ML-r2SCAN+rVV10 gives MgY2SrNa2Cl12 [No. 163] a c-axis hole mass mh,c of 2.2 m₀.
ML-r2SCAN+rVV10 with HSE06 band edges gives AuZn(100)/Gd3Ga5O12(110) (remark: this method failed a lab check; 4f levels left out) a p-type Schottky barrier of 3.8 eV.
ML-DFT-r2SCAN gives Cu6CaSb2 [No. 123] a density of states at the Fermi level of 0.30 per eV per atom.
ML-DFT-HSE06 gives La2UO6 [C2/m] a predicted lowest direct bandgap including spin-orbit interaction of 3.3 eV.